## Cs2MnVCl6 (I4/mmm)
ML-r2SCAN+U+rVV10 results
effective mass of holes in the a–b plane: 12.6 m_0

## Al3RuO6 (R32)
ML-r2SCAN results
effective mass of holes in the a–b plane: 7.5 m_0

## SnIn6Br8 (R-3)
ML-r2SCAN+rVV10 results
effective mass of holes in the a–b plane: 2.02 m_0

## Cs2AmTa3O12 (R-3m)
ML-r2SCAN results
effective mass of holes in the a–b plane: 4.0 m_0

## Sr3PbCl8 (I4/mmm)
ML-r2SCAN+rVV10 results
effective mass of holes in the a–b plane: 1.34 m_0

## TlLu(PO4)2 (I-4m2)
ML-r2SCAN results
effective mass of holes in the a–b plane: 2.43 m_0

## KRbNaNp3O12 (R-3m)
ML-r2SCAN results
effective mass of holes in the a–b plane: 3.8 m_0

## LiAg2NbS4 (P-42m)
ML-r2SCAN+rVV10 results
effective mass of holes in the a–b plane: 0.98 m_0

## Ba2PS (P4/mmm)
ML-r2SCAN+rVV10 results
effective mass of holes in the a–b plane: 0.72 m_0

## CsLi2I3 (P-4m2)
ML-r2SCAN+rVV10 results
effective mass of holes in the a–b plane: 1.51 m_0

## NaAuGa2S4 (I-4)
ML-r2SCAN results
effective mass of holes in the a–b plane: 1.70 m_0

## Rb2AsOF5 (I4mm)
ML-r2SCAN results
effective mass of holes in the a–b plane: 6.8 m_0